Surrogate-model predictions

We ran ML-HSE06 on an extra, interstitial beryllium atom beside aluminum at a hafnium site in monoclinic HfO2 (remark: shallow levels aren't counted) and found that its +2/+1 ionization level above the VBM is 0.16 eV. We ran ML-predicted HSE06 on one Zr atom in place of a host Si atom and one Y atom in place of a host Si atom side by side in β-Si3N4 and found that its binding energy of the neutral pair is 0.23 eV. When Ta_Ca–V_Ca pair in charge state -1 in CaF2 (Fm-3m) (fluorite-type) is calculated with surrogate r2SCAN, the energy barrier for diffusion (excluding formation) is 2.66 eV. We ran ML-predicted HSE06 on the nearest-neighbour configuration of interstitial Cu and the Ni_Sc substitutional defect in bixbyite Sc2O3 (remark: shallow levels aren't counted) and found that its depth of the +3/+2 level below the CBM is 5.34 eV. We ran ML-estimated HSE06 on As in place of one N atom paired with Zn in place of one Al atom in wurtzite AlN and found that its binding energy evaluated at the valence band's top is 2.72 eV. We ran estimated HSE06 on F on O's site next to Mn on Al's site in α-Al2O3 and found that its charge-neutral pair binding energy is 5.37 eV. When the Mg_C substitutional defect as a nearest neighbour of the Ga_C substitutional defect in 3C-SiC (F-43m) is calculated with ML-predicted HSE06, the fixed-charge binding energy for Ga_C(+1) + Mg_C(+2) → Ga_C–Mg_C(+3) is 0.93 eV. We ran ML-HSE06 on the Ga_O-Na_i pair in hexagonal La2O3 (remark: shallow levels aren't counted) and found that its thermodynamic +1/0 level above the valence band is 3.02 eV.